ML-r2SCAN+rVV10 predicts that RbAcTh7SiAg14Se25 in P-1 has a CBM effective mass of 1.56 m0.

ML-r2SCAN+rVV10 predicts that NaAsTeS in R3m has a CBM effective mass of 0.235 m0.

ML-r2SCAN+U gives PtCuCl6 in R-3 a CBM effective mass of 8.6 m0.

ML-r2SCAN+rVV10 predicts that C14H40N6O16 in P-1 has a CBM effective mass of 12.7 m0.

ML-r2SCAN+rVV10 predicts that Gd6NiI10 in P-1 has a CBM effective mass of 2.24 m0.

ML-r2SCAN+rVV10 gives Rb2ReI6 in P21/c a CBM effective mass of 2.01 m0.

ML-r2SCAN+rVV10 gives MgAgCsTe2 in I-4m2 a CBM effective mass of 0.216 m0.

ML-DFT-r2SCAN gives Co2Ga2Sc3La3Se7S7 in Cm a CBM effective mass of 3.7 m0.

ML-DFT-r2SCAN predicts that calcium pyroborate in P-1 has a CBM effective mass of 0.58 m0.

ML-DFT-r2SCAN predicts that Co2AgF8 in I422 has a CBM effective mass of 8.0 m0.

ML-DFT-r2SCAN predicts that Zn2Mg5BaSF13 in P-1 has a CBM effective mass of 0.74 m0.

ML-r2SCAN+rVV10 predicts that Np3LiRb2S8 in P1 has a CBM effective mass of 8.3 m0.

ML-r2SCAN+rVV10 predicts that PtZnO3 in P2221 has a CBM effective mass of 1.52 m0.

ML-DFT-r2SCAN gives ZnPbCs2O4 in I-4 a CBM effective mass of 0.40 m0.

ML-DFT-r2SCAN predicts that barium tantalum oxynitride in P21/c has a CBM effective mass of 0.54 m0.

ML-DFT-r2SCAN predicts that InAl2Mg2NaF14 in Cc has a CBM effective mass of 0.74 m0.

ML-DFT-r2SCAN predicts that Al2Sr3N4 in Pnna has a CBM effective mass of 0.37 m0.

ML-r2SCAN+rVV10 predicts that GdKSe2 in R-3m has a CBM effective mass of 0.64 m0.

ML-r2SCAN+rVV10 predicts that HgTl3Rb3Cl8 in R-3m has a CBM effective mass of 0.83 m0.

ML-r2SCAN+rVV10 gives Ag3Pa2Ca4Na3S12 in C2/m a CBM effective mass of 14.9 m0.

ML-DFT-r2SCAN predicts that In2Co4O7 in C2 has a CBM effective mass of 0.31 m0.

ML-r2SCAN+rVV10 gives Cs2Zn3SnP4 in Cm a CBM effective mass of 0.205 m0.

ML-r2SCAN+rVV10 gives In2Ti2Sr4BaTe11 in P-1 a CBM effective mass of 3.1 m0.

ML-r2SCAN+U, without spin-orbit coupling, over all directions gives MnCoBi2O6 in C2/c a CBM effective mass of 0.71 m0.

ML-r2SCAN+rVV10 gives Y4Cs4GeSe6S4 in P21/m a CBM effective mass of 0.63 m0.

ML-r2SCAN+U+rVV10 gives CaMgInCl5 in P-31c a CBM effective mass of 1.11 m0.

ML-DFT-r2SCAN gives NiMgGe2O6 in C2/c a CBM effective mass of 0.37 m0.

ML-r2SCAN+rVV10 predicts that InSc2KS4 in P-6m2 has a CBM effective mass of 0.91 m0.

ML-DFT-r2SCAN predicts that In2SbS5Cl in P21/c has a CBM effective mass of 0.60 m0.

ML-r2SCAN+rVV10 gives NaTaB2O6 in R-3 a CBM effective mass of 1.67 m0.

ML-r2SCAN+rVV10 predicts that Au2SrBr8 in I422 has a CBM effective mass of 0.76 m0.

ML-DFT-r2SCAN gives CaTaZnBiO7 in P-1 a CBM effective mass of 0.73 m0.